Machine-learning estimates, not calculations

formula; symmetry; system; theory; result
4H-SiC; P63mc; Na interstitial beside Cl replacing a C atom; estimated HSE06; complex binding energy with E_F at the conduction band's bottom 1.15 eV
c-Si; -; Cr interstitial next to Pt substituting for Si; ML-HSE06; charge-conserving binding energy for Pt_Si(-1) + Cr_i(+1) → Pt_Si–Cr_i(0) 1.33 eV